# Output of a DFT surrogate for materials that may not exist (not simulated directly)

Calculations on amorphous SiO2/HfO2 with an oxide layer of 50% Pm and 50% Ra, at 3.6×10¹⁴ cations/cm² with ML-DFT-r2SCAN (remark: a learned potential made the glass; this method failed a lab check; the HfO2 is largely crystalline) yield a threshold shift of -0.862 V.
Calculations on amorphous SiO2/HfO2 with an oxide layer of 75% Ba and 25% Ho with ML-DFT-r2SCAN (remark: a learned potential made the glass; this method failed a lab check; the HfO2 is largely crystalline) yield a threshold shift of -1.149 V.
With ML-DFT-r2SCAN, we obtain for a-SiO<sub>2</sub>/(Mg,Ta)O<sub>x</sub>/a-HfO<sub>2</sub> (Mg:Ta = 75:25 in the interlayer) (remark: a learned potential made the glass; this method failed a lab check; the HfO2 is largely crystalline) a threshold shift of -0.256 V.
Calculations on a-SiO<sub>2</sub>/(Ca,Mo)O<sub>x</sub>/a-HfO<sub>2</sub> (Ca:Mo = 50:50 in the interlayer) with ML-DFT-r2SCAN (remark: a learned potential made the glass; this method failed a lab check; the HfO2 is largely crystalline) yield a threshold shift of -0.518 V.
With ML-DFT-r2SCAN, we obtain for amorphous SiO2/HfO2 with an oxide layer of 50% Eu and 50% Pa (remark: a learned potential made the glass; this method failed a lab check; the HfO2 is largely crystalline) a threshold shift of -0.249 V.
Calculations on the amorphous SiO<sub>2</sub>/HfO<sub>2</sub> interface with 3.6×10¹⁴ cations per cm² (50% Ac, 50% Lu) added as an oxide layer with ML-DFT-r2SCAN (remark: a learned potential made the glass; this method failed a lab check; the HfO2 is largely crystalline) yield a threshold shift of -0.428 V.
Calculations on a-SiO<sub>2</sub>/a-HfO<sub>2</sub> (Bi oxide layer, 10.9×10¹⁴ cations cm⁻²) with ML-DFT-r2SCAN (remark: a learned potential made the glass; this method failed a lab check; the HfO2 is largely crystalline) yield a threshold shift of -0.719 V.
With ML-DFT-r2SCAN, we obtain for amorphous SiO2/HfO2 with an oxide layer of 75% Ce and 25% Nb (remark: a learned potential made the glass; this method failed a lab check; the HfO2 is largely crystalline) a threshold shift of -0.467 V.
With ML-DFT-r2SCAN, we obtain for the amorphous SiO<sub>2</sub>/HfO<sub>2</sub> interface with 10.9×10¹⁴ cations per cm² (50% Sn, 50% Ti) added as an oxide layer (remark: a learned potential made the glass; this method failed a lab check; the HfO2 is largely crystalline) a threshold shift of -0.115 V.
With ML-DFT-r2SCAN, we obtain for amorphous SiO2/HfO2 with an oxide layer of 75% Al and 25% U (remark: a learned potential made the glass; this method failed a lab check; the HfO2 is largely crystalline) a threshold shift of 0.090 V.
Calculations on a-SiO<sub>2</sub>/(Lu,Tm)O<sub>x</sub>/a-HfO<sub>2</sub> (Lu:Tm = 75:25 in the interlayer) with ML-DFT-r2SCAN (remark: a learned potential made the glass; this method failed a lab check; the HfO2 is largely crystalline) yield a threshold shift of -0.234 V.
Calculations on the amorphous SiO<sub>2</sub>/HfO<sub>2</sub> interface with 3.6×10¹⁴ cations per cm² (50% Nd, 50% Sc) added as an oxide layer with ML-DFT-r2SCAN (remark: a learned potential made the glass; this method failed a lab check; the HfO2 is largely crystalline) yield a threshold shift of -0.381 V.
With ML-DFT-r2SCAN, we obtain for a-SiO<sub>2</sub>/(Dy,Y)O<sub>x</sub>/a-HfO<sub>2</sub> (Dy:Y = 50:50 in the interlayer) (remark: a learned potential made the glass; this method failed a lab check; the HfO2 is largely crystalline) a threshold shift of -0.390 V.
Calculations on amorphous SiO2/HfO2 with an oxide layer of 75% Sn and 25% Eu with ML-DFT-r2SCAN (remark: a learned potential made the glass; this method failed a lab check; the HfO2 is largely crystalline) yield a threshold shift of -0.118 V.
With ML-DFT-r2SCAN, we obtain for a-SiO<sub>2</sub>/(Sm,U)O<sub>x</sub>/a-HfO<sub>2</sub> (Sm:U = 50:50 in the interlayer) (remark: a learned potential made the glass; this method failed a lab check; the HfO2 is largely crystalline) a threshold shift of -0.241 V.
With ML-DFT-r2SCAN, we obtain for a-SiO<sub>2</sub>/(Nb,Po)O<sub>x</sub>/a-HfO<sub>2</sub> (Nb:Po = 75:25 in the interlayer) (remark: a learned potential made the glass; this method failed a lab check; the HfO2 is largely crystalline) a threshold shift of -0.645 V.
With ML-DFT-r2SCAN, we obtain for a-SiO<sub>2</sub>/(Lu,Yb)O<sub>x</sub>/a-HfO<sub>2</sub> (Lu:Yb = 50:50 in the interlayer) (remark: a learned potential made the glass; this method failed a lab check; the HfO2 is largely crystalline) a threshold shift of -0.262 V.
Calculations on amorphous SiO2/HfO2 with an oxide layer of 75% Zr and 25% Ta with ML-DFT-r2SCAN (remark: a learned potential made the glass; this method failed a lab check; the HfO2 is largely crystalline) yield a threshold shift of -0.100 V.
Calculations on a-SiO<sub>2</sub>/(Ta,Sn)O<sub>x</sub>/a-HfO<sub>2</sub> (Ta:Sn = 75:25 in the interlayer) with ML-DFT-r2SCAN (remark: a learned potential made the glass; this method failed a lab check; the HfO2 is largely crystalline) yield a threshold shift of -0.218 V.
Calculations on a-SiO<sub>2</sub>/(Ba,Li)O<sub>x</sub>/a-HfO<sub>2</sub> (Ba:Li = 75:25 in the interlayer) with ML-DFT-r2SCAN (remark: a learned potential made the glass; this method failed a lab check; the HfO2 is largely crystalline) yield a threshold shift of -1.304 V.
Calculations on a-SiO<sub>2</sub>/(Ba,Bi)O<sub>x</sub>/a-HfO<sub>2</sub> (Ba:Bi = 50:50 in the interlayer) with ML-DFT-r2SCAN (remark: a learned potential made the glass; this method failed a lab check; the HfO2 is largely crystalline) yield a threshold shift of -1.160 V.
With ML-DFT-r2SCAN, we obtain for a-SiO<sub>2</sub>/a-HfO<sub>2</sub> (Cs oxide layer, 3.6×10¹⁴ cations cm⁻²) (remark: a learned potential made the glass; this method failed a lab check; the HfO2 is largely crystalline) a threshold shift of -2.185 V.
Calculations on a-SiO<sub>2</sub>/(Pa,Cs)O<sub>x</sub>/a-HfO<sub>2</sub> (Pa:Cs = 75:25 in the interlayer) with ML-DFT-r2SCAN (remark: a learned potential made the glass; this method failed a lab check; the HfO2 is largely crystalline) yield a threshold shift of -0.568 V.
With ML-DFT-r2SCAN, we obtain for amorphous SiO2/HfO2 with an oxide layer of 50% Dy and 50% Tm (remark: a learned potential made the glass; this method failed a lab check; the HfO2 is largely crystalline) a threshold shift of -0.316 V.